ML-DFT-HSE06 predicts that O17Sn20N2 [No. 4] has an estimated band gap of 1.68 eV.

ML-r2SCAN+rVV10 with HSE06 band edges predicts that I41/a CaZnF4(001) on P-4m2 InGaP2(112) [zincblende (110)] has a valence offset (film less substrate) of -5.18 eV.

ML-DFT-r2SCAN gives Be solute in Cu at 500 K a free energy of segregation to grain boundaries of -0.41 eV.

ML-r2SCAN+U predicts that LiNiAl2O4 [C2/m] has an estimated band gap of 0.96 eV.